To the reader: each result here is what a machine-learned model estimates the named functional would give, not a calculation or measurement. Some random noise has been added.

For a system consisting of interstitial Al attached to a vacancy whose nearest neighbours include two S in germanium, the ML-HSE06 incremental binding energy (separate cluster and interstitial minus the combined complex, all neutral) is about 3.7 eV.
Note on the Au(001)/rutile-type IrO2(100) boundary decorated with a sheet density of 5.9e14 N atoms per cm² (remark: this method has passed no lab check, and failed one on pairs that react): work of separation with ML-r2SCAN+rVV10 is 0.3 J/m².
Applied to the Sn (white tin)/Ge(001) heterointerface hosting substitutional In on the Ge site (remark: an idealized interface), ML-r2SCAN gives the interfacial segregation energy (energy at the preferred interface site, taking the semiconductor interior as zero) as about -0.35 eV.
In this work, the relaxed interfacial work of separation for a layer of Au(111) on a substrate of scheelite-type SrMoO4(001) with 1.4e15 atoms/cm² of H sandwiched between them (remark: not checked against measurements) at the ML-r2SCAN level is 0.1 J/m².
With ML-r2SCAN, the solute segregation energy (energy with the dopant at its preferred interface site less that with it in the semiconductor) for Cr (bcc) on SiGe(001) with the Zn interstitial at the interface (remark: an idealized interface) is -2.0 eV.
For reference, the ML-r2SCAN interface segregation energy for a single C atom replacing Si where YPd3 meets Si(001) (remark: an idealized interface) is -0.84 eV.
Q: What is the ML-r2SCAN+rVV10 relaxed adhesion energy (work per area to split the interface, minimized over which surface keeps the impurity) for the Ag(111)/Ti-ended Mn5Si3-type Ti5Si3(10-11) interface with 13.9 atoms/nm² of N (remark: this method has passed no lab check, and failed one on pairs that react)? A: 0.7 J/m2.
With the ML-HSE06 functional, the complex binding energy (sum of the two neutral formation energies minus that of the neutral pair) for Ge at a site normally held by Mo immediately neighbouring one H atom in place of a host Se atom in monolayer MoSe2 works out to about 1.6 eV.
The ML-r2SCAN+rVV10 relaxed separation work for Nb(110) bonded to HfO2(-111) (baddeleyite structure) with O impurities at 3.4e14 cm⁻² in between (remark: this method failed a lab check: a work of adhesion's change between two substrates) is 1.9 J/m2.
In the ML-HSE06 description of an extra Zr atom between lattice sites in the first coordination shell of interstitial Mo in La2O3 (P-3m1), the binding energy (energy released when two neutral defects form a neutral pair) is 0.63 eV.
Applied to BaO(001) (rock salt structure) coated with Pd(111), with B at 1/2 monolayer coverage at the boundary (remark: not checked against measurements), ML-r2SCAN gives the relaxed separation work (lower of the values for leaving the impurity on the film or on the substrate) as about 2.76 J/m2.
